Estimates for ideal, clean interfaces

With ML-predicted r²SCAN+rVV10, we obtain for Na2Se(111) (Fm-3m) grown on SrF2(111) (Fm-3m) a W_sep of 0.27 J/m².
With ML-predicted r²SCAN+rVV10, we obtain for Zr3Te(100) (I-4) grown on MgB4(001) (Pnma) (remark: this method failed a lab check: work of separation) a W_sep of 2.86 J/m².
Calculations on NiAl(110) (Pm-3m) grown on TbHg(100) (Pm-3m) with ML-predicted r²SCAN+rVV10 yield a W_sep of 2.63 J/m².
With ML-predicted r²SCAN+rVV10, we obtain for TiSe(10-10) (P6_3/mmc) grown on CoGa(111) (Pm-3m) a W_sep of 2.16 J/m².